Estimates from a network trained on simulations for materials that may not exist (not simulated directly).

At the ML-HSE06 with spin–orbit coupling level, the junction between In0.5Ga0.5P and Al0.25Ga0.75As0.375P0.625 (substrate: Ge(110)) (remark: this method failed a lab check) shows a conduction band offset Ec(Al0.25Ga0.75As0.375P0.625) − Ec(In0.5Ga0.5P) of 0.1 eV. At the ML model of the study of a defect (r2SCAN, against HSE06's band edges) level, Mg at an interstitial site (Mg(i)) in ZnGeO3 (zinc metagermanate) (R-3) (remark: further charges may be stable) shows an E_f(defect) at EF = (EV + EC)/2 for the most favorable chemical potentials of 0.5 eV. At the ML-r2SCAN+rVV10 with HSE06 band edges level, PbF2(111) with a Na(110) overlayer shows a barrier height ΦBn of 1.1 eV. At the ML-r2SCAN+rVV10 with HSE06 band edges level, Cd(0001) on V2O5(001) (shcherbinaite structure) shows a barrier height ΦBn of 0.5 eV. At the ML-r²SCAN level, Al4Sn3 (Amm2) shows a heat of formation of 0.2 eV atom⁻¹. At the ML-r2SCAN+rVV10 level, Rb4PoCl2 (I-42d) shows a heat of formation of -1.7 eV atom⁻¹. At the ML-r²SCAN level, InBaF5 (Pmc21) shows an effective mass of a hole (m*h) of 12 m0. At the ML-r2SCAN+rVV10 level, WSe2 monolayer on a Cu(111) electrode shows an unrelaxed work of separation W_sep of 0.8 J/m2. At the ML-RPBE level, a (114)-oriented AlAu12Cr3 surface (P4/mmm) shows an Ead of N using RPBE of 0.8 eV. According to ML-r²SCAN, LaLiO2 (R-3m) has a CBM effective mass of 0.9 m0. According to ML-r²SCAN, Bi2Ge2Se5 (P-3m1) has a low-frequency dielectric constant of 187. According to ML-r2SCAN+rVV10, a-B2O3-TeO2 (molar ratio 43.9:56.1) (remark: a learned potential made the glass) has a formation energy per atom of -1.9 eV atom⁻¹.